Rough figures, taken from calculations and perturbed at random

{"formula": "baddeleyite-type HfO₂", "case": "Nb–Zr complex (Nb_Hf–Zr_Hf)", "xc": "approximate HSE", "(1+/0) CTL above the VBM [eV]": 3.72}